Surrogate-model predictions

compound; system; method; remark; result
monoclinic HfO2; Hf vacancy beside a Re_Hf substitution; ML-HSE06; shallow levels aren't counted; transition level above valence band (-2/-3) 3.66 eV
hexagonal GaN; B_Ga-Te_N complex; ML-HSE06; -; binding energy (positive if they attract) (Fermi level at mid-gap) 1.21 eV